Estimated by a model fitted to DFT

Q: What does ML-predicted r2SCAN give for Ge interstitial with charge +4 in In2O3 (bixbyite)?
A: The activation energy for migration is 1.5 eV.

Task: estimate the surrogate HSE06 result for Ca migration by the vacancy mechanism in GaSb (space group F-43m) (zinc-blende, on Ga's site, paired with a vacancy of Ga, charge -4).
Answer: hopping barrier for long-range diffusion 2.21 eV

Q: What does estimated r2SCAN give for interstitially diffusing Ba, q = +2 in AlN (space group P63mc) (wurtzite)?
A: The migration energy is 1.17 eV.

Q: What does ML-r2SCAN give for Fe substituting Ni and migrating via a Ni vacancy in fcc Ni?
A: The migration enthalpy is 1.2 eV.

Task: estimate the surrogate r2SCAN result for mobile interstitial N carrying total charge -2 in SiC (3C).
Answer: migration barrier 2.22 eV

Task: estimate the estimated HSE06 result for the -1 state of Re on the B site paired with a B vacancy in BAs (zinc-blende).
Answer: migration barrier 3.62 eV

Q: What does estimated r2SCAN give for diffusing As interstitials, q = -1 in rhombohedral LaAlO3?
A: The migration energy is 0.96 eV.

Q: What does ML-predicted HSE06 give for Br atom at an interstitial site in the +1 charge state in CaF2 (fluorite-type)?
A: The migration barrier is 1.25 eV.

Task: estimate the ML-predicted HSE06 result for interstitial Ge diffusion in CdTe (space group F-43m) (zinc-blende, charge +1).
Answer: migration energy 0.65 eV

Task: estimate the estimated r2SCAN result for vacancy-mediated Y_Hf (V_Hf partner) in charge state -5 in polar orthorhombic HfO2.
Answer: long-range migration barrier 2.91 eV

Task: estimate the ML-estimated r2SCAN result for the +4 state of Ge atom at an interstitial site in ZrO2 (space group P42/nmc) (tetragonal).
Answer: long-range migration barrier 2.42 eV

Task: estimate the ML-predicted r2SCAN result for substitutional F on the P sublattice diffusing with a P vacancy carrying total charge +1 in GaP (space group F-43m) (zinc-blende).
Answer: diffusion barrier 2.62 eV

Task: estimate the ML-estimated r2SCAN result for Fe interstitial [0] in Al2O3 (space group C2/m) (θ-phase).
Answer: migration barrier 0.15 eV

Task: estimate the surrogate HSE06 result for Nb migration by the interstitial mechanism in GeO2 (space group P42/mnm) (rutile, charge +5).
Answer: migration barrier 1.56 eV

Task: estimate the estimated r2SCAN result for Mn on interstitial sites [+4] in bixbyite Y2O3.
Answer: activation energy for migration 1.59 eV

Q: What does ML-estimated r2SCAN give for Ru_i [0] in bulk 2H-WSe2?
A: The migration enthalpy is 1.44 eV.

Task: estimate the ML-predicted r2SCAN result for the +1 state of diffusing Mn interstitials in zinc-blende ZnSe.
Answer: migration energy 0.46 eV

Task: estimate the surrogate r2SCAN result for interstitial Si in the -1 charge state in zinc-blende AlAs.
Answer: rate-limiting migration barrier 0.98 eV